Note that the room-temperature ML-estimated linear thermal expansion coefficient of KLaGeO4 is 13.4 ×10⁻⁶ K⁻¹.
Note that the room-temperature ML-estimated linear thermal expansion coefficient of TeBr4 is 35.1 ×10⁻⁶ K⁻¹.
Note that the room-temperature ML-estimated linear thermal expansion coefficient of Dy2Zr2O7 is 8.7 ×10⁻⁶ K⁻¹.
Note that the room-temperature ML-estimated linear thermal expansion coefficient of KCr(PtO3)2 is 11.4 ×10⁻⁶ K⁻¹.